Learned estimates of DFT results for real and hypothetical materials

With ML-DFT (r2SCAN), we obtain for ScMn3Al4Cu (R3) an estimated band-gap energy of 0.00 eV.
Calculations on amorphous Si0.46Y0.27Al0.27O1.73 with ML-DFT (r2SCAN) (remark: a learned potential made the glass) yield an ε(0) of 8.5.
With ML-hybrid DFT (HSE06), we obtain for Sn on In's site in In3AlAs4 (P-43m) (remark: further charges may be stable) an E(0/+1) - E_VBM of 1.05 eV.
With ML-DFT (r2SCAN), we obtain for an amorphous SiO2/HfO2 gate stack with 75% In–25% Ca oxide dipole layer (remark: a learned potential made the glass; this method failed a lab check; the HfO2 is largely crystalline) a ΔV_th of -0.399 V.
Calculations on Cs6Zn3NiHgF16 (Pm-3m) with ML-DFT (r2SCAN) yield a formation enthalpy of -2.68 eV/atom.
With ML-DFT (r2SCAN), we obtain for CoRh5Pt6 (Immm) an estimated band-gap energy of 0.00 eV.
Calculations on AlGeO2N (Cc) with ML-r2SCAN, averaged at 300 K, over all directions yield a mean hole effective mass m_h* of 3.3 mₑ.
With ML-HSEsol, we obtain for ZnGa2Si2Se2 (Pmc21) an ε_s of 10.6.
Calculations on interstitial Li in C15H14O6 (P21) with ML-DD-RSH-CAM (remark: further charges may be stable) yield an E(0/+1) - E_VBM of 4.65 eV.
Calculations on ScHfCo2 (Fm-3m) with ML-DFT (r2SCAN) yield a plasma frequency of 4.65 eV.
With ML-DFT (r2SCAN), we obtain for TbMgBi (I4/mmm) a bulk elastic modulus of 56 GPa.
With an ML model of a dielectric-dependent hybrid + SOC, we obtain for the β-Al0.25Ga1.75O3/β-Al1.25In0.25Ga0.5O3 heterojunction (substrate: β-Al1.5Ga0.5O3(010)) (remark: this method failed a lab check) a conduction band lineup (β-Al1.25In0.25Ga0.5O3 measured from β-Al0.25Ga1.75O3) of 0.47 eV.
With ML-r2SCAN+rVV10, we obtain for the Sb(0001)–VC(001) (rock salt type) interface (remark: this method failed a lab check) a work of separation of 0.61 J m⁻².
With ML-DFT (r2SCAN), we obtain for the LaPd2SnP (112) surface (P4/nmm) a WF of 3.92 eV.
With ML-hybrid DFT (HSE06), we obtain for PbCuAsO4 (P-1) an estimated band-gap energy of 3.34 eV.
Calculations on SrZr5N7 (Cmcm) with ML-DFT (r2SCAN) yield a room-temperature resistivity of 88 micro-ohm cm.
With ML-r2SCAN+rVV10, we obtain for amorphous Sr0.44Si0.31Al0.25O1.435 (remark: a learned potential made the glass) a per-atom formation energy of -3.25 eV/atom.
With ML-DFT (r2SCAN), we obtain for Ge7Sb (Fm-3m) a formation enthalpy of 0.18 eV/atom.
With an ML model of a dielectric-dependent hybrid + SOC, we obtain for the Ba0.5Sr0.5Sn0.5Ti0.5O3/Sr0.5Pb0.5TiO3 heterojunction (substrate: SrTiO3(001)) (remark: this method failed a lab check) a conduction band lineup (Sr0.5Pb0.5TiO3 measured from Ba0.5Sr0.5Sn0.5Ti0.5O3) of -1.32 eV.
With ML-r2SCAN+rVV10 with HSE06 band edges, we obtain for a fcc Pd(110) contact on orthorhombic LaInO3(100) (remark: this method failed a lab check) a φ_Bn of 2.08 eV.
Calculations on S vacancy in Ga2SSe4 (P4/nnc) (in the growth that favours it most) with ML-r2SCAN+rVV10 with HSE06 band edges (remark: further charges may be stable) yield a midgap formation energy of 0.99 eV.
With ML-r2SCAN+rVV10, we obtain for the diterbium trisulfide (100) surface (C2/m) (from the bulk band edges) (remark: 4f levels left out) a valence band maximum below the vacuum level of 6.02 eV.
With ML-DFT (r2SCAN), we obtain for amorphous Si0.68Zr0.32OxNy (N/(N+O) = 0.4) (remark: a learned potential made the glass) an ε(0) of 11.0.
Calculations on C12H12RuI2N6 (P-1) with ML-r2SCAN+rVV10 yield a bulk elastic modulus of 15.2 GPa.